Estimates from a network trained on simulations for known or invented materials (not simulated directly):

Task: estimate the ML-r²SCAN+U result for TlMnSc2O8 [C2/m].
Answer: formation energy with SOC -2.3 eV atom⁻¹

Task: estimate the ML-r²SCAN result for the Ca-Ni-Cu-Sn compound Ca2NiCuSn2 [Ibam, orthorhombic].
Answer: formation energy with SOC -0.4 eV atom⁻¹